Output of a DFT surrogate for possibly hypothetical materials (not calculations):

film of cubic carbon (100) on cubic rubidium bromide (100), fit 2 by ML-r2SCAN+rVV10 with HSE06 band edges => VBO (C relative to RbBr) 0.11 eV
Pnma SrHfO3(001) on P42/mnm MgSb2O6(001), fit 2 by ML-r2SCAN+rVV10 with HSE06 band edges => VBO (SrHfO₃ relative to MgSb₂O₆) -0.07 eV
film of cubic carbon (111) on orthorhombic strontium indate (100) by ML-r2SCAN+rVV10 with HSE06 band edges => VBO (C relative to SrIn₂O₄) 0.98 eV
film of hexagonal magnesium telluride (10-10) on rhombohedral RbDyO₂ (0001) by ML-r2SCAN+rVV10 with HSE06 band edges (remark: 4f levels left out) => VBO (MgTe relative to RbDyO₂) -2.39 eV
film of tetragonal bismuth oxybromide (001) on rhombohedral Bi₂GeTe₄ (0001) by ML-r2SCAN+rVV10 with HSE06 band edges => VBO (BiOBr relative to Bi₂GeTe₄) -2.71 eV
film of cubic rubidium bromide (100) on hexagonal beryllium oxide (0001)A by ML-r2SCAN+rVV10 with HSE06 band edges => VBO (RbBr relative to BeO) 0.92 eV
F-43m YNiBi(110) on R3m Sb2TeSe2(0001) by ML-r2SCAN+rVV10 with HSE06 band edges => VBO (YNiBi relative to Sb₂TeSe₂) 0.72 eV
film of cubic lithium bromide (100) on cubic sodium telluride (111) by ML-r2SCAN+rVV10 with HSE06 band edges => VBO (LiBr relative to Na₂Te) -2.25 eV
film of trigonal lanthanum oxide (0001) on monoclinic HZO (001) [ferroelectric hafnia (100)] by ML-r2SCAN+rVV10 with HSE06 band edges => VBO (La₂O₃ relative to HfZrO₄) 0.69 eV
film of rhombohedral MgPSe₃ (0001) on orthorhombic InGaN₂ (100) [wurtzite (11-20)] by ML-r2SCAN+rVV10 with HSE06 band edges => VBO (MgPSe₃ relative to InGaN₂) -1.22 eV
film of rhombohedral germanium telluride (11-20) on tetragonal AlGaAs₂ (112) [zincblende (110)], fit 2 by ML-r2SCAN+rVV10 with HSE06 band edges => VBO (GeTe relative to AlGaAs₂) 0.63 eV
film of rhombohedral alumina (0001) on rhombohedral AgScO₂ (0001) by ML-r2SCAN+rVV10 with HSE06 band edges => VBO (Al₂O₃ relative to AgScO₂) -1.84 eV
F-43m CdS(111)A on Pnnm FeSe2(010), fit 2 by ML-r2SCAN+rVV10 with HSE06 band edges => VBO (CdS relative to FeSe₂) -1.09 eV
film of orthorhombic potassium cuprate(III) (010) on orthorhombic ScAlN₂ (010) [wurtzite (10-10)] by ML-r2SCAN+rVV10 with HSE06 band edges => VBO (KCuO₂ relative to ScAlN₂) -1.77 eV
film of orthorhombic molybdenum trioxide (100) on hexagonal zinc oxide (10-10) by ML-r2SCAN+rVV10 with HSE06 band edges => VBO (MoO₃ relative to ZnO) -2.08 eV
film of orthorhombic indium vanadate (010) on tetragonal magnesium germanium phosphide (001) by ML-r2SCAN+rVV10 with HSE06 band edges => VBO (InVO₄ relative to MgGeP₂) -2.62 eV
Pnma SrCO3(001) on Fm-3m Li2Se(110) by ML-r2SCAN+rVV10 with HSE06 band edges => VBO (SrCO₃ relative to Li₂Se) -2.38 eV
film of cubic sodium chloride (100) on cubic cadmium fluoride (110) by ML-r2SCAN+rVV10 with HSE06 band edges => VBO (NaCl relative to CdF₂) 1.51 eV
film of rhombohedral sodium bismuthate (0001) on tetragonal CaZnF₄ (112), fit 2 by ML-r2SCAN+rVV10 with HSE06 band edges => VBO (NaBiO₃ relative to CaZnF₄) 2.31 eV
film of tetragonal Cu₂CdGeTe₄ (001) on orthorhombic magnesium heptaboride (001) by ML-r2SCAN+rVV10 with HSE06 band edges => VBO (Cu₂CdGeTe₄ relative to MgB₇) 0.91 eV
film of triclinic In₄Sn₃O₁₂ (001) on hexagonal molybdenum diselenide (0001) by ML-r2SCAN+rVV10 with HSE06 band edges => VBO (In₄Sn₃O₁₂ relative to MoSe₂) -2.44 eV
film of orthorhombic indium(I) iodide (111) on orthorhombic silver copper sulfide (010) by ML-r2SCAN+rVV10 with HSE06 band edges => VBO (InI relative to AgCuS) 0.28 eV
film of orthorhombic Na₃AgO₂ (110) on orthorhombic Cu₂CdSiS₄ (010) by ML-r2SCAN+rVV10 with HSE06 band edges => VBO (Na₃AgO₂ relative to Cu₂CdSiS₄) 0.75 eV
film of cubic lanthanum aluminate (110) on rhombohedral molybdenum disulfide (0001) by ML-r2SCAN+rVV10 with HSE06 band edges => VBO (LaAlO₃ relative to MoS₂) -1.81 eV